Properties predicted by machine learning for possibly hypothetical materials (not calculations):

[ML-DFT (r2SCAN)] Rh₅MgGa₄ [P4/mmm], (110) face: work function = 4.70 eV